Properties predicted by machine learning for materials that may not exist (not calculations):

We ran ML-RPBE on a (0 1 0)-oriented Th2Zr6Ge3Pb2N2 surface (No. 63) and found that its adsorption energy of atomic hydrogen at the GGA-RPBE level is -0.1 eV.
When a (0 1 0)-oriented MgHf2N3 surface (No. 62) is calculated with an ML model of the study of adsorption in HSE06 (starting from r2SCAN's structures), the hydrogen adsorption energy calculated with the HSE06 hybrid functional is -0.2 eV.
When a (1 0 2)-oriented TbIrSn surface (No. 62) is calculated with ML-RPBE, the adsorption energy of atomic hydrogen at the GGA-RPBE level is -0.6 eV.
When a (0001)-oriented NbAg3 surface (No. 194) is calculated with ML-RPBE, the adsorption energy of atomic nitrogen at the GGA-RPBE level is 0.0 eV.